Machine-learning estimates, not calculations

At the ML-r2SCAN+rVV10 level, LaYO3(001) (Pnma)/MgRh2O4(110) (Fd-3m) shows a W_sep of 2.86 J/m^2.
At the ML-r2SCAN+rVV10 level, Pm-3m NbIr3(100) on P-3m1 CaCd2P2(10-11) (remark: this method failed a lab check: work of separation) shows a W_sep of 2.81 J/m^2.